FeZr4N5 in Immm, (103) surface; ML-RPBE; DFT-RPBE adsorption energy E_ads of O -0.9 eV
Sn₂Ta(001) surface in C2/m, #12; ML-RPBE; DFT-RPBE adsorption energy E_ads of C 2.5 eV
ZrAc₃S₄(310) surface in I4/m, #87; ML-RPBE; DFT-RPBE adsorption energy E_ads of S -2.2 eV
CeTa₇MnSi₂Mo(301) surface in Pmma, #51; ML-RPBE; adsorption energy of OH calculated with the RPBE functional -1.8 eV
Rh₂GaO₆(101̄0) surface in P321, #150; ML-RPBE; adsorption energy of OOH calculated with the RPBE functional 3.8 eV
Cd2In2O5 in Ima2, (101) surface; ML-RPBE; DFT-RPBE adsorption energy E_ads of C 3.7 eV
Sn₂AlGe₄Te₈(111̄) surface in P1̄, #2; ML-RPBE; DFT-RPBE adsorption energy E_ads of C 3.9 eV
In₃Ag₂Y₃(101̄0) surface in P6̄2m, #189; ML-r²SCAN; r²SCAN adsorption energy of H -0.9 eV
RhSb(001) surface in P4/nmm, #129; ML-RPBE; adsorption energy of CO calculated with the RPBE functional -0.1 eV
MgCd₃Te₄(102) surface in I4̄2m, #121; ML-RPBE; DFT-RPBE adsorption energy E_ads of N 2.1 eV
TaTi16Zn4Ga3C8 in P-6m2, (10-12) surface; ML-RPBE; DFT-RPBE adsorption energy E_ads of S -3.1 eV
Ga₂CuLi₆(101̄1) surface in R3̄m, #166; ML-r²SCAN; ΔE_ads(CO) at the r²SCAN level -1.1 eV
AcCd6S8 in C2/m, (110) surface; ML-r²SCAN; ΔE_ads(H₂O) at the r²SCAN level -0.8 eV
Pd5Be4P in P4/mmm, (001) surface; ML-RPBE; DFT-RPBE adsorption energy E_ads of O 0.1 eV
Sn₅Ba₃(310) surface in Cmcm, #63; ML-RPBE; DFT-RPBE adsorption energy E_ads of N 0.6 eV
Ru₁₃Co₅Mn₂(001) surface in P4/mmm, #123; ML-r²SCAN; ΔE_ads(CH₃) at the r²SCAN level 0.3 eV
Hg₄Ag₄Al₄Y₃Sr₃(110) surface in C2/m, #12; ML-RPBE; DFT-RPBE adsorption energy E_ads of N -1.2 eV
Pt₃Ti₅O(101̄2) surface in P6₃/mcm, #193; ML-RPBE; DFT-RPBE adsorption energy E_ads of O -2.6 eV
Zr₂P₂Po(0001) surface in P6₃/mmc, #194; an ML model of the study of adsorption in HSE06 (starting from r2SCAN's structures); OH adsorption energy (HSE06) 0.0 eV
Ca6Gd4Te3Ir4 in Imma, (010) surface; ML-RPBE; DFT-RPBE adsorption energy E_ads of H -0.6 eV
Fe₄MgO₅(112̄) surface in P1̄, #2; an ML model of the study of adsorption in HSE06+D4 (starting from r2SCAN's structures); OH adsorption energy (HSE06+D4) -0.5 eV
Rh₄Pt₅Pd₃(121) surface in Pmmm, #47; an ML model of the study of adsorption in HSE06 (starting from r2SCAN's structures); hybrid-DFT (HSE06) adsorption energy for *O 0.8 eV
Ba4SnAs4 in P42/nmc, (110) surface; an ML model of the study of adsorption in HSE06+D4 (starting from r2SCAN+rVV10's structures); E_ads(S) from HSE06+D4 -1.1 eV
MgMnO3 in Pnma, (100) surface; ML-r²SCAN; r²SCAN adsorption energy of S -0.3 eV